Estimates for ideal, clean interfaces

Pt(100) grown on Cu₂HgSiTe₄(001) was studied in ML-r²SCAN+rVV10 (remark: this method failed a lab check: work of separation), where its work of interfacial separation equals 2.44 J/m2.
C2/m TaSb2(10-1) on Cmcm CaAg(111) was studied in ML-r²SCAN+rVV10, where its work of interfacial separation equals 1.86 J/m2.